## amorphous Pb80C14N6 at 2.484 g/cm³
ML-r2SCAN results
remark: a learned potential made the glass
static dielectric constant: 23.6

## amorphous magnesium aluminum tantalum oxide (Al/(Mg+Al+Ta) = 0.21, Ta/(Mg+Al+Ta) = 0.15)
ML-r2SCAN results
remark: a learned potential made the glass
static dielectric constant: 11.8

## amorphous Hf90Al6Si4 oxide
ML-r2SCAN results
remark: a learned potential made the glass
static dielectric constant: 17.9

## amorphous Mg38In31W16Sn15 oxide
ML-r2SCAN results
remark: a learned potential made the glass
static dielectric constant: 14.5

## amorphous SiTiON (24.9 at.% Si, 11.7 at.% Ti, 43.7 at.% O and 19.7 at.% N)
ML-r2SCAN results
remark: a learned potential made the glass
static dielectric constant: 9.5

## amorphous tin indium aluminum oxide (In/(Sn+In+Al) = 0.28, Al/(Sn+In+Al) = 0.24)
ML-r2SCAN results
remark: a learned potential made the glass
static dielectric constant: 13.9

## amorphous hafnium magnesium oxide (Mg/(Hf+Mg) = 0.49)
ML-r2SCAN results
remark: a learned potential made the glass
static dielectric constant: 15.7

## amorphous GeYON (34.2 at.% Ge, 1.8 at.% Y, 49.9 at.% O and 14.1 at.% N)
ML-r2SCAN results
remark: a learned potential made the glass
static dielectric constant: 8.4

## amorphous SiZrON (35.2 at.% Si, 5.7 at.% Zr, 13.6 at.% O and 45.5 at.% N)
ML-r2SCAN results
remark: a learned potential made the glass
static dielectric constant: 9.8

## amorphous La69Hf18Zr13 oxynitride with 20% N
ML-r2SCAN results
remark: a learned potential made the glass
static dielectric constant: 26.0

## amorphous boron aluminum strontium oxide (Al/(B+Al+Sr) = 0.43, Sr/(B+Al+Sr) = 0.04)
ML-r2SCAN results
remark: a learned potential made the glass
static dielectric constant: 5.80

## amorphous Au48Sn32La20 oxide
ML-r2SCAN results
remark: a learned potential made the glass
static dielectric constant: 16.6

## amorphous B53Ge47 oxynitride with 31% N
ML-r2SCAN results
remark: a learned potential made the glass
static dielectric constant: 5.75

## amorphous indium gallium germanium oxide (Ga/(In+Ga+Ge) = 0.29, Ge/(In+Ga+Ge) = 0.12)
ML-r2SCAN results
remark: a learned potential made the glass
static dielectric constant: 14.0

## amorphous zinc germanium gallium tin oxide (Zn0.77Ge0.12Ga0.07Sn0.04O1.195)
ML-r2SCAN results
remark: a learned potential made the glass
static dielectric constant: 12.1

## amorphous bismuth niobium oxide (Nb/(Bi+Nb) = 0.29)
ML-r2SCAN results
remark: a learned potential made the glass
static dielectric constant: 29.3

## amorphous Si64P30Y6 oxide
ML-r2SCAN results
remark: a learned potential made the glass
static dielectric constant: 4.54

## amorphous aluminum hafnium niobium oxide (Hf/(Al+Hf+Nb) = 0.17, Nb/(Al+Hf+Nb) = 0.08)
ML-r2SCAN results
remark: a learned potential made the glass
static dielectric constant: 11.6

## amorphous SiN0.266 (mass density 2.362 g cm⁻³)
ML-r2SCAN results
remark: a learned potential made the glass
static dielectric constant: 15.2

## amorphous HfAlSiON (22.4 at.% Hf, 10.5 at.% Al, 4.5 at.% Si, 48.8 at.% O and 13.8 at.% N)
ML-r2SCAN results
remark: a learned potential made the glass
static dielectric constant: 16.0

## amorphous silicon phosphorus yttrium oxide (P/(Si+P+Y) = 0.36, Y/(Si+P+Y) = 0.2)
ML-r2SCAN results
remark: a learned potential made the glass
static dielectric constant: 5.95

## amorphous aluminum indium silicon tin oxide (In/(Al+In+Si+Sn) = 0.3, Si/(Al+In+Si+Sn) = 0.16, Sn/(Al+In+Si+Sn) = 0.15)
ML-r2SCAN results
remark: a learned potential made the glass
static dielectric constant: 10.7

## amorphous La30Sr28Si22Hf20 oxide
ML-r2SCAN results
remark: a learned potential made the glass
static dielectric constant: 15.5

## amorphous SiBON (28.3 at.% Si, 8.5 at.% B, 51.2 at.% O and 12 at.% N)
ML-r2SCAN results
remark: a learned potential made the glass
static dielectric constant: 4.28

## amorphous SiBON (25.3 at.% Si, 11.9 at.% B, 51.5 at.% O and 11.3 at.% N)
ML-r2SCAN results
remark: a learned potential made the glass
static dielectric constant: 4.18

## amorphous Co48Si41Ti11 oxynitride with 20% N
ML-r2SCAN results
remark: a learned potential made the glass
static dielectric constant: 10.0

## amorphous In4SeS5
ML-r2SCAN results
remark: a learned potential made the glass
static dielectric constant: 16.0

## amorphous tungsten yttrium oxide (Y/(W+Y) = 0.32)
ML-r2SCAN results
remark: a learned potential made the glass
static dielectric constant: 11.5

## amorphous aluminum phosphorus silicon oxide (P/(Al+P+Si) = 0.24, Si/(Al+P+Si) = 0.09)
ML-r2SCAN results
remark: a learned potential made the glass
static dielectric constant: 6.23

## amorphous BAlON (34.5 at.% B, 10.9 at.% Al, 27.3 at.% O and 27.3 at.% N)
ML-r2SCAN results
remark: a learned potential made the glass
static dielectric constant: 5.73

## amorphous Sn65As27Al8 oxide
ML-r2SCAN results
remark: a learned potential made the glass
static dielectric constant: 12.8

## amorphous La68Hf17Al15 oxynitride with 48% N
ML-r2SCAN results
remark: a learned potential made the glass
static dielectric constant: 25.6